Estimates, from a fitted model

For each compound: ML-estimated band gap [electron-volts]; ML-estimated enthalpy of formation [eV/atom]; ML-estimated elastic modulus [GPa]; ML-estimated melting temperature [K]
Bi1 Br1 Mg1 O2 is 3.5, -1.87, 64, 1229
Al0.97Cr0.03F3 is 6.6, -3.86, 123, 1200
I1 In2 Lu3 Se7 is 1.7, -1.41, 49.1, 1502
Rh0.2V0.8S2 is 0.58, -0.89, 76, 1284
TaAgSe3 is 0.44, -0.63, 83, 1332
H1 Ho1 O12 V4 is 2.8, -2.53, 84, 1243
Co1 O4 V1 is 1.6, -1.88, 145, 1453
DyNb0.9Mo0.1O4 is 4.3, -3.38, 166, 2058
Cl5 Rb1 Se1 is 2.9, -0.96, 15.5, 531
Br1 C4 O10 Sc1 is 4.9, -1.64, 34.7, 814
Nb2Cr2PbO9 is 2.1, -2.47, 203, 1779
K0.2ScAg0.8S2 is 1.9, -1.53, 79, 1505
Cu4BiAs3Se7 is 1.0, -0.21, 55, 790
O0.86Pd0.14 is 1.9, -0.05, 41.4, 434
In1.94Sn0.06O3 is 3.6, -1.90, 170, 2006
Cr2AgCuTe4 is 0.08, -0.30, 53, 1122